Every entry in this file is a machine-learned estimate of what the listed functional would return, not a calculated or measured result. Some random noise has been added.

With exchange and correlation described by ML-estimated r2SCAN, the segregation energy for the Cu interstitial at the junction of Ir2Si and SiGe(001) (remark: an idealized interface) is about -1.6 eV.
According to ML-estimated r2SCAN, the dopant segregation energy (best interface site relative to the semiconductor interior, negative if the interface is preferred) for Zr at an interstitial site at the buried interface of Ti (hcp)-covered Si(110) (remark: an idealized interface) equals -2.78 eV.
ML-estimated r2SCAN segregation energy (energy change on moving the dopant from inside the semiconductor to its most stable interface site) for an extra B atom between lattice sites at the junction of Ca5Si3 and Ge(111) (remark: an idealized interface): about -3.37 eV.
ML-estimated HSE06 puts the pair stabilization energy (energy saved by combining two neutral defects into a neutral complex) for SrTiO3 (I4/mcm) with the B interstitial sitting right next to the Fe_Sr substitutional defect at about 1.98 eV.
The complex binding energy (sum of the two neutral formation energies minus that of the neutral pair) obtained with ML-estimated HSE06 for the 1NN complex of substitutional Fe on the In site with vanadium substituting for In in In2O3 (Ia-3) is about 0.4 eV.
